Values estimated by a neural network (not first-principles results)

When the junction between GaSb$_{0.6875}$As$_{0.3125}$ and Al$_{0.1875}$In$_{0.8125}$As, strained to GaAs$_{0.3125}$Sb$_{0.6875}$ (001) is calculated with ML-HSE06+SOC (remark: this method failed a lab check), the valence band lineup (GaAs$_{0.3125}$Sb$_{0.6875}$ measured from In$_{0.8125}$Al$_{0.1875}$As) is 0.56 eV.